Neural-network predictions for possibly hypothetical materials

compound; method; remark; electron barrier from the first layer into the second [eV]
Ba0.5Sr0.5Zr0.25Ti0.75O3/Y0.5Bi0.5Al0.25Sc0.75O3 heterostructure on a (001) KTaO3 substrate; an ML model of a dielectric-dependent hybrid + spin-orbit coupling; this method failed a lab check; 1.52